Calculated results with some random noise added

monoclinic ZrO2, F interstitial defect paired with a Mg atom occupying a Zr lattice site; approximate hybrid DFT (HSE06) (remark: Mg_Zr–F_i can rearrange into a lower defect; F_i can rearrange into a lower defect); association energy (positive = bound) for EF at midgap -0.57 eV
monoclinic HfO2 in P21/c, Lu on Hf's site next to interstitial Cu; approximate hybrid DFT (HSE06); association energy (positive = bound) for (Lu_Hf-Cu_i)[0] from Lu_Hf[−] + Cu_i[+] 0.43 eV
corundum (Al2O3), C atom occupying an O lattice site paired with a C atom occupying an Al lattice site; approximate hybrid DFT (HSE06) (remark: the host may rearrange around C_Al–C_O(+4); a level of C_Al–C_O may be missing); association energy (positive = bound) for (C_Al-C_O)[4+] from C_Al[+] + C_O[3+] 2.73 eV